Estimates for ideal, clean interfaces

surrogate r2SCAN+rVV10 run on orthorhombic Fe₃Al₂Si₄(001) on hexagonal Mg(0001) finished: ideal work of separation = 2.02 J/m^2
surrogate r2SCAN+rVV10 run on cubic HfN(100) on rhombohedral ZnPdF₆(12-32) (remark: this method failed a lab check: work of separation) finished: ideal work of separation = 5.51 J/m^2
surrogate r2SCAN+rVV10 run on P63/mmc Mg(0001) on Fm-3m YP(100) finished: ideal work of separation = 0.92 J/m^2
surrogate r2SCAN+rVV10 run on Y(0001) on a MoB₂(10−14) (rhombohedral MoB₂ type) substrate (remark: this method has passed no lab check, and failed one on pairs that react) finished: ideal work of separation = 3.62 J/m^2
surrogate r2SCAN+rVV10 run on Os(0001) on HfGeO4(001) (scheelite structure) (remark: this method failed a lab check: a work of adhesion's change between two substrates) finished: ideal work of separation = 1.74 J/m^2
surrogate r2SCAN+rVV10 run on fcc Cu(111) on rock-salt GdSb(100) finished: ideal work of separation = 1.86 J/m^2
surrogate r2SCAN+rVV10 run on Im-3m V(110) on Pm-3m AuZn(110) finished: ideal work of separation = 3.68 J/m^2
surrogate r2SCAN+rVV10 run on Pm-3m Ca3SnO(110) on F-43m BAs(110) finished: ideal work of separation = 1.06 J/m^2
surrogate r2SCAN+rVV10 run on P63/mmc Nb2GaC(0001) on P6/mmm TaB2(0001) finished: ideal work of separation = 6.8 J/m^2
surrogate r2SCAN+rVV10 run on hexagonal GaN(11-20) on pyroxene-type BiGaO₃(010) finished: ideal work of separation = 0.73 J/m^2
surrogate r2SCAN+rVV10 run on γ-AgI(100) on tetragonal TeO₂(101) finished: ideal work of separation = 0.37 J/m^2
surrogate r2SCAN+rVV10 run on cubic Sr₃SnO(100) on tetragonal Na₂HgO₂(001) (remark: this method failed a lab check: work of separation) finished: ideal work of separation = 0.94 J/m^2
surrogate r2SCAN+rVV10 run on hexagonal Zn(0001) on rhombohedral CdCl₂(0001) (remark: this method failed a lab check: work of separation) finished: ideal work of separation = 0.26 J/m^2
surrogate r2SCAN+rVV10 run on Zn(0001) on an Y₂SiO₅(001) (X2 oxyorthosilicate type) substrate (remark: this method failed a lab check: a work of adhesion's change between two substrates) finished: ideal work of separation = 0.83 J/m^2
surrogate r2SCAN+rVV10 run on hexagonal TlInS₂(0001) on cubic ZnS(111)A finished: ideal work of separation = 0.29 J/m^2
surrogate r2SCAN+rVV10 run on hexagonal TaSi₂(10-10) on tetragonal MoO₂(001) finished: ideal work of separation = 2.79 J/m^2